Machine-learning estimates, not calculations

Formula  Symmetry  Case  Method  Remark  Result
SiC  F-43m  diffusing Co interstitials with charge +1, 3C  ML-r2SCAN  -  migration barrier 2.74 eV
ZB GaAs  -  Se substituting for As next to a C interstitial  ML-HSE06  -  binding energy (Fermi level at the valence band's top) -0.02 eV
monoclinic Ga2O3  -  nearest-neighbour pair of P occupying one Ga site and a single Be interstitial  ML-predicted HSE06  shallow levels aren't counted  E(+4/+2) − E_VBM 2.74 eV
Hf0.5Zr0.5O2 in hafnia's polar orthorhombic form, with Hf and Zr in alternate (001) planes  -  C_Zr-Sb_Hf pair  surrogate HSE06  shallow levels aren't counted  transition level below conduction band (+1/-1) 1.84 eV
bixbyite In2O3  -  Ca_In-Si_O complex  ML-predicted HSE06  shallow levels aren't counted  ε(+5/+3) − E_V 1.92 eV
alpha-quartz SiO2  P3221  one Ca atom in place of a host Si atom directly beside the N_O substitutional defect  estimated HSE06  shallow levels aren't counted  transition level for -1/-2 relative to the VBM 4.86 eV
Al2O3  -  interstitial Sn [+2], corundum  ML-estimated HSE06  -  migration enthalpy 2.49 eV
rutile TiO2  -  mobile interstitial Sn with charge +2  ML-r2SCAN  -  migration barrier 1.35 eV